Tb4Ga2O9 (P21/c) | ML-DFT (r2SCAN) | effective mass of holes: 9.2 m_0
a-Si0.78H0.22 (mass density 2.291 g cm⁻³) | ML-r2SCAN+rVV10 (remark: a learned potential made the glass) | E-modulus: 102 GPa